Crystal  Symmetry  Functional  Remark  Total magnetic moment per atom [μ_B/atom]
Sm3MgSiNiAsO12  P-1  ML-r²SCAN  4f moments left out  0.00
indium selenide iodide (InSeI)  Pnnm  ML-HSE06+D3  -  0.00
Hf7TaN8 (hafnium tantalum nitride)  Fm-3m  ML-r²SCAN  -  0.00
Y3ThAs4 (yttrium thorium arsenide)  I4/m  ML-r2SCAN+rVV10  -  0.00